Ti4YAc3O14 (R-3m) by ML-HSE06 -> high-frequency dielectric constant 4.94
PbGeO4 (P2_1), germanium interstitial by ML-r2SCAN with HSE06 band edges (remark: further charges may be stable) -> (+1/0) CTL above the VBM 1.60 eV
monolayer phosphorene on Ti(10-11) by ML-r2SCAN+rVV10 with HSE06 band edges (remark: this method failed a lab check) -> n-type barrier height 0.94 eV
amorphous Si–Sb (22 at.% Si and 78 at.% Sb) by ML-r2SCAN with HSE06's shift (remark: a learned potential made the glass; this method failed a lab check) -> predicted Tauc optical gap 0.34 eV
β-In0.5Ga1.5O3/β-Al1.25Ga0.75O3 on β-In0.25Ga1.75O3(010) by an ML model of a dielectric-dependent hybrid + SOC (remark: this method failed a lab check) -> valence-band edge of β-In0.5Ga1.5O3 above that of β-Al1.25Ga0.75O3 0.07 eV
ZnAg2SiSe2S2 (C2), vacant sulfur site, in the growth that favours it most by ML-r2SCAN with HSE06 band edges (remark: further charges may be stable) -> energy of defect formation with the Fermi level at the gap centre 1.52 eV
germanium telluride (R3m), substitutional titanium impurity at the germanium site by ML-r2SCAN+rVV10 with HSE06 band edges (remark: further charges may be stable) -> (0/-1) CTL above the VBM 0.43 eV
Fm-3m NiSi2(111)/R-3m Ba3V2O8(0001) contact by ML-r2SCAN+rVV10 with HSE06 band edges (remark: this method failed a lab check) -> n-type barrier height 2.38 eV
In4Zn28Sr15Ba10(110) surface (P-43m) by ML-r²SCAN -> surface energy σ 0.58 J/m2
In0.9375Al0.0625As0.875Sb0.125/In0.5Al0.5As0.75Sb0.25 on InAs(001) by ML-HSE06 + SOC (remark: this method failed a lab check) -> valence-band edge of In0.9375Al0.0625As0.875Sb0.125 above that of In0.5Al0.5As0.75Sb0.25 0.07 eV
amorphous SiYMgOx (Si:Y:Mg = 45:29:26) by ML-r²SCAN (remark: a learned potential made the glass) -> E_form -3.20 eV per atom
Cs2K2ZnBi2 (R-3m) by ML-HSE06 -> predicted band gap 1.02 eV